# Neural-network predictions (not simulated directly)

## Sc₆C₂O₂V [C2/m]
ML-PBEsol results
ρ(300 K): 65 uOhm cm

## LaCe₃Y₂N₆ [C2/m]
ML-r2SCAN results
ρ(300 K): 51 uOhm cm

## Sr2CaGa4 [Immm]
ML-PBEsol results
ρ(300 K): 58 uOhm cm

## Ni5SiB2 [I4/mcm]
ML-r2SCAN results
ρ(300 K): 25.5 uOhm cm

## ErScSn [Pnma]
ML-r2SCAN results
ρ(300 K): 86 uOhm cm

## CrCoB [Fmmm]
ML-PBEsol results
ρ(300 K): 51 uOhm cm

## Mn₃Cr₃Ru₂F [R3̄m]
ML-r2SCAN results
ρ(300 K): 75 uOhm cm

## Mg₄SnB₂ [R3̄m]
ML-r2SCAN results
ρ(300 K): 14.0 uOhm cm

## Sr₄La₂Si₃O₃ [C2/m]
ML-r2SCAN results
ρ(300 K): 107 uOhm cm

## ScTi4S8 [R-3m]
ML-PBEsol results
ρ(300 K): 65 uOhm cm

## SrCr [Cmcm]
ML-PBEsol+SOC results
ρ(300 K): 58 uOhm cm

## LaTl₃ [Pm3̄m]
ML-PBEsol+SOC results
ρ(300 K): 23.3 uOhm cm